Q: What does ML-r2SCAN+rVV10 with HSE06 band edges give for Pt$_{3}$Sn(111)/h-BN monolayer (remark: this method failed a lab check)?
A: The n-SBH is 3.6 eV.

Q: What does ML-r2SCAN+rVV10 with HSE06 band edges give for Nb$_{2}$CS$_{2}$/WSe$_{2}$ monolayer (remark: this method failed a lab check)?
A: The n-SBH is 1.9 eV.

Task: estimate the ML-r2SCAN+rVV10 with HSE06 band edges result for PtTe$_{2}$/PdS$_{2}$ monolayer (remark: this method failed a lab check).
Answer: n-SBH 0.5 eV

Q: What does ML-r2SCAN+rVV10 with HSE06 band edges give for Cd(0001)/SnS$_{2}$ monolayer (remark: this method failed a lab check)?
A: The n-SBH is 0.1 eV.